Estimates, from a fitted model

For each compound: ML-estimated highest phonon frequency [meV]; ML-estimated hardness [HV]; ML-estimated mean atomic volume [Å³ per atom]; ML-estimated Debye temperature [K]; ML-estimated Young's modulus [gigapascals]
orthorhombic GaKS2 (Pna21) is 49.2 168 25 250 37
Ca15Os3O14 is 66.4 711 15.2 440 150
YRh2B2C is 150 1037 12.2 390 160
Ba3Co2O6 is 77.1 595 15.6 300 110
Rb6Mg2FeSi3F24 is 88.5 268 14.9 340 55
cubic Zr3Mn3O (Fd-3m) is 56.9 924 15.5 350 180
Mg2As1.84P0.16O7 is 133 638 11.7 540 140
CsFe(WO4)2 is 126 503 18.0 240 54